Surrogate-model predictions

| crystal | theory | remark | work of separation [J/m^2] |
|---|---|---|---|
| Cmcm YSi(010) on Pm-3n Nb3Ge(100) | ML-estimated r2SCAN+rVV10 | - | 2.54 |
| Mo$_{5}$Ge$_{3}$ (100) (I4/mcm)/Pd$_{2}$Ge (10-10) (P-62m) interface | ML-estimated r2SCAN+rVV10 | - | 2.75 |
| Al (100) (Fm-3m)/Bi$_{2}$In$_{4}$S$_{9}$ (100) (P2$_{1}$/m) interface | ML-estimated r2SCAN+rVV10 | this method failed a lab check: work of separation | 0.58 |
| SrRuO$_{3}$ (100) (Pnma)/CuAu$_{3}$ (110) (Pm-3m) interface | ML-estimated r2SCAN+rVV10 | - | 1.77 |
| Ge$_{4}$As$_{2}$Te$_{7}$ (0001) (R-3m)/Bi$_{2}$Se$_{3}$ (0001) (R-3m) interface | ML-estimated r2SCAN+rVV10 | - | 0.33 |
| Lu (10-10) (P6$_{3}$/mmc)/Sr$_{4}$As$_{2}$O (001) (I4/mmm) interface | ML-estimated r2SCAN+rVV10 | this method failed a lab check: work of separation | 1.15 |
| CoGa$_{3}$ (100) (P4$_{2}$/mnm)/Co$_{2}$Al$_{9}$ (001) (P2$_{1}$/c) interface | ML-estimated r2SCAN+rVV10 | - | 3.17 |
| AlTi$_{4}$N$_{3}$ (0001) (P6$_{3}$/mmc)/MgTiO$_{3}$ (0001) (R-3) interface | ML-estimated r2SCAN+rVV10 | this method failed a lab check: work of separation | 3 |
| Pmmn RuB2(001) on Pm-3m FeRh(110) | ML-estimated r2SCAN+rVV10 | - | 3.91 |
| R-3m B6As(0001) on P63/mmc LiO(0001) | ML-estimated r2SCAN+rVV10 | - | 5.48 |
| Au (111) (Fm-3m)/Ni$_{2}$Ge (001) (Pnma) interface | ML-estimated r2SCAN+rVV10 | - | 2.78 |
| Pm-3m TbMg(100) on P63/mcm Zr5Si3(10-10) | ML-estimated r2SCAN+rVV10 | - | 2.8 |
| HoTl (110) (Pm-3m)/AlGa$_{3}$N$_{4}$ (010) (Cm) [wurtzite (11-20)] interface | ML-estimated r2SCAN+rVV10 | this method failed a lab check: work of separation | 1.9 |
| Cr$_{3}$C$_{2}$ (001) (Pnma)/NbP (103) (I4$_{1}$md) interface | ML-estimated r2SCAN+rVV10 | - | 3.79 |
| PtTe$_{2}$ (0001) (P-3m1)/MgB$_{2}$ (10-10) (P6/mmm) interface | ML-estimated r2SCAN+rVV10 | - | 1.36 |
| P63/mmc Mg(0001) on I-42d CuAlS2(101) | ML-estimated r2SCAN+rVV10 | this method failed a lab check: work of separation | 0.74 |
| LaBO$_{3}$ (101) (Pnma)/4H SiC (11-20) interface | ML-estimated r2SCAN+rVV10 | - | 1.09 |
| CuTe (001) (Pmmn)/Sr$_{2}$PdO$_{3}$ (101) (Immm) interface | ML-estimated r2SCAN+rVV10 | this method failed a lab check: work of separation | 0.62 |
| LaBi (100) (Fm-3m)/Cu (111) (Fm-3m) interface | ML-estimated r2SCAN+rVV10 | - | 1.68 |
| Cu$_{3}$Au (111) (Pm-3m)/HoTl (110) (Pm-3m) interface | ML-estimated r2SCAN+rVV10 | - | 2.49 |
| CuZn (110) coating on VN (110) | ML-estimated r2SCAN+rVV10 | this method has passed no lab check, and failed one on pairs that react | 2.73 |
| YB$_{6}$ (111) (Pm-3m)/BaNb$_{7}$O$_{9}$ (001) (P4/mmm) interface | ML-estimated r2SCAN+rVV10 | - | 0.94 |
| P2/c LuTaO4(010) on P41212 TeO2(110) | ML-estimated r2SCAN+rVV10 | - | 0.65 |
| Nb (110) (Im-3m)/Ni$_{3}$Se$_{2}$ (10-11) (R32) interface | ML-estimated r2SCAN+rVV10 | - | 3.09 |